Surrogate-model predictions

[ML-estimated hybrid DFT (HSE06)] 4H-SiC (space group P6₃mc), diffusion of the W_{C}-Vac_{C} complex, q=0: migration barrier = 5.11 eV